{"compound": "Ti4InC3", "space_group": "P63/mmc", "method": "ML-r2SCAN meta-GGA", "shear elastic modulus [GPa]": 137}
{"compound": "CaNiO2", "space_group": "I41/a", "system": "at 300 K", "method": "ML-r2SCAN meta-GGA", "lattice contribution to thermal conductivity in the isotopically pure limit [W m-1 K-1]": 10}
{"compound": "amorphous Pr28Se42Te30", "method": "ML-r²SCAN+D3", "remark": "a learned potential made the glass", "formation energy [eV atom⁻¹]": -0.9}
{"compound": "(101) orthorhombic K₂Mg₁₀BeGa₆P₁₄ surface", "space_group": "Ibam, no. 72", "system": "from the bulk band edges", "method": "ML-r2SCAN meta-GGA", "ionization potential [eV]": 4.5}
{"compound": "a-Ta₂O₅-PbO-Al₂O₃ (36.3 mol% Ta₂O₅ and 11.9 mol% Al₂O₃, balance PbO)", "method": "ML-r²SCAN+rVV10", "remark": "a learned potential made the glass", "Young's modulus [GPa]": 58}
{"compound": "monoclinic Ca₅MnO₆", "space_group": "C2/m, no. 12", "system": "at 300 kelvin", "method": "ML-r2SCAN meta-GGA", "lattice contribution to thermal conductivity in the isotopically pure limit [W m-1 K-1]": 6}
{"compound": "Ca(111)–TaSi₂(112̄1) interface", "method": "ML-r²SCAN+rVV10", "remark": "this method failed a lab check", "ideal work of separation (W_sep) [J/m²]": 2.1}
{"compound": "bcc Nb(110) grown on tetragonal LaOF(100), fit 2", "method": "ML-r²SCAN+rVV10", "remark": "this method failed a lab check", "separation work [J/m²]": 1.2}